Estimates, from a fitted model

Columns: ML-estimated volume per atom [Å^3]; ML-estimated shear modulus [GPa]; ML-estimated melting point T_m [K]; ML-estimated bulk modulus [GPa]; ML-estimated formation enthalpy [eV/atom]
cubic Ir3Sc (#221), 14.99 120 2318 248 -0.62
Cs2Ge2Hg3S8, 28.0 11 916 21.6 -0.67
Na2H14C6Se2Cl2O9, 11.24 9 453 16.8 -0.79
SiH11C5BrO, 11.19 4.1 294 7.8 -0.31
Li11AgSb4, 19.08 27 1215 31.0 -0.65
Cu2Sn0.27Ge0.73Se3, 22.1 24 959 62 -0.30
Cd2Mg2N2O, 12.82 62 1541 116 -0.89
La2TeC2F5, 17.67 20 1168 45.2 -2.75
Ce1.2Sm0.8W3O12, 14.08 41 1559 85 -2.80
C6H7Br4YSb, 17.04 5.8 590 10.9 -0.35
SnMnAg2Te4, 31.9 13 904 37.8 -0.24
CdH6C6S2Sn2Br2, 16.77 6.9 575 12.2 -0.07
Mo3Ni4C3Te4N3O10, 17.60 19 1012 33.9 -0.92
monoclinic Li2GdO3 (#15), 11.14 53 1817 100 -2.79
monoclinic CuSiH8S4F6 (#14), 12.10 11 450 20.5 -1.31
Rb2Mn3Se4, 27.7 12 1325 23.6 -1.10